1. cubic Li₂PtIn(210) [F-43m]: an ML model of the study of adsorption in HSE06 (starting from r2SCAN's structures) adsorption energy E_ads of CO calculated with the HSE06 hybrid functional -1.24 eV
2. CdIn2GeN4 [Pmn21], (110) surface: ML-r2SCAN VBM depth below vacuum 5.19 eV